monolayer GaSe on Fe(110)
functional: ML-r2SCAN+rVV10
work of adhesion W_adh for rigid separation: 1.07 J m-2

ScIn7Te12 [C2/m], (001) surface
functional: ML-r2SCAN+rVV10
specific surface energy: 0.22 J m-2

β-Ga2O3/β-(Al0.625Ga0.375)2O3 heterojunction grown on β-Al0.75Ga1.25O3(−201)
functional: an ML model of a dielectric-dependent hybrid+SOC
remark: this method failed a lab check
valence-band offset (first layer minus the second layer): 0.32 eV

amorphous Si85Lu15 oxynitride with 65% N
functional: ML-r²SCAN
remark: a learned potential made the glass
static relative permittivity: 8.8

Ir2P(110) on top of InGa3N4(010) [wurtzite (11-20)]
functional: ML-r2SCAN+rVV10
remark: this method failed a lab check
work per unit area to separate the interface into two free surfaces: 2.12 J m-2

BaPr2S5Zn [I4/mcm], neutral Ba vacancy, Ba-rich limit
functional: ML-r2SCAN+rVV10
formation energy: 7.44 eV

Hf2O6Pb [P-31m]
functional: ML-B3LYP
remark: without LO-TO splitting
top zone-centre optical mode: 664 cm^-1

In0.6875Ga0.3125As/In0.3125Al0.6875As0.125P0.875 on In0.375Al0.625As(001)
functional: ML-HSE06+SOC
remark: this method failed a lab check
conduction-band offset (second layer minus the first layer): 0.63 eV

HfGeO4(112) covered by Co(0001)
functional: ML-r2SCAN+rVV10
remark: this method failed a lab check
reversible work per unit area to separate the interface into two free surfaces: 1.91 J m-2

Mg4O9Ta2(10-11) surface [P-3c1]
functional: ML-r²SCAN
specific surface energy: 1.39 J m-2

Cu2HfI6 [P-1]
functional: ML-r²SCAN
high-frequency dielectric constant ε_∞ (r2SCAN): 5.22

calcium dihydride (CaH2) [Pnma], Ba at the Ca position, growth conditions giving the lowest defect formation energy
functional: ML-r2SCAN with HSE06 band edges
remark: further charges may be stable
formation energy for E_F in the middle of the band gap: 1.11 eV

FeHf15N8 [Imm2]
functional: ML-r²SCAN
shear modulus: 114 GPa

V3In gate electrode on a-SiO2
functional: ML-r²SCAN
remark: a learned potential made the glass
work of adhesion W_ad for rigid separation: 0.46 J m-2

MnO11S3Sc7V [P-1]
functional: ML-r2SCAN+U, with HSE06's ε∞
ε(0): 20.2

Cu6S8TaTi [F-43m]
functional: ML-r2SCAN+rVV10
estimated VBM–CBM gap: 0.00 eV